Values estimated by a neural network for possibly hypothetical materials

[ML-DFT (r2SCAN)] ZrTi4Hf3O16 (space group Pc), (010) surface: ionization potential = 7.67 eV
[ML-r2SCAN+rVV10] CsRb₂VTe₄ (space group Cmc2₁): mean electron mass = 1.94 electron masses
[an ML model of a dielectric-dependent hybrid with spin–orbit coupling] β-In0.5Ga1.5O3/β-Al0.5In0.25Ga1.25O3 on β-Al1.25In0.5Ga0.25O3(001) (remark: this method failed a lab check): hole barrier from the first layer into the second = 0.02 eV
[ML-r2SCAN+rVV10 with HSE06 band edges] Cu(001) deposited on SrO(001): electron barrier = 2.20 eV
[ML-r2SCAN+rVV10] Pnnm CuSe2(010) on P21/m Pt6Si5(001) (remark: this method failed a lab check): work of separation = 1.72 J/m²
[an ML model of the study of adsorption in HSE06 (starting from r2SCAN+rVV10's structures)] BeAl₂Se₄ (space group P4̄2m), (001) slab: adsorption energy of S by HSE06 = 0.80 eV
[ML-r2SCAN+rVV10 with HSE06 band edges] In(110)/GaO₂H(100) Schottky contact (remark: this method failed a lab check): electron barrier = 0.71 eV
[ML-DFT (r2SCAN)] Ge31As12 (space group R32), (01-15) surface, from the bulk band edges: ionization potential = 4.88 eV
[ML-r2SCAN+rVV10] BaGeBi₂ (space group P3̄m1): energy of formation = -0.44 eV per atom
[ML-PBEsol+U] Ba3La2Co4F20 (space group P-1): static permittivity = 11.9
[ML-hybrid DFT (HSE06)] Sr₂ZnN₂ (space group I4/mmm), manganese atom occupying a zinc lattice site (remark: further charges may be stable): transition level above valence band (+1/0) = 0.53 eV
[ML-DFT (r2SCAN)] LiCa₄N₃ (space group Cmcm): shear modulus = 36.1 GPa
[ML-r2SCAN+D3] glassy Se-Ga-Te (38 at.% Ga and 12 at.% Te, balance Se) (remark: a learned potential made the glass): estimated gap without tail states = 1.76 eV
[ML-DFT (r2SCAN)] RaSrPt₂O₆ (space group P2₁/c): energy of formation = -1.66 eV per atom
[ML-DFT (r2SCAN)] Ag₂CaGeS₄ (space group Ama2): hole mass = 0.84 m_e
[an ML model of a dielectric-dependent hybrid with spin–orbit coupling] LaAlₓLu₁₋ₓO₃ (x = 0.25)/CaZrₓSn₁₋ₓO₃ (x = 0.25) heterojunction, coherently strained to (001)-oriented SrTiO₃ (remark: this method failed a lab check): electron barrier from the first layer into the second = -1.77 eV